entry: InRbTe2 | ML-estimated energy of formation | -0.84 eV/atom
The ML-estimated refraction index associated with SrH2O2 is 1.58.
NbPr3O7 — ML-estimated hardness: 5.5 gigapascals
As a reference point, FeY6Te2 [#189] has an ML-estimated lattice constant c of 5.2 Å.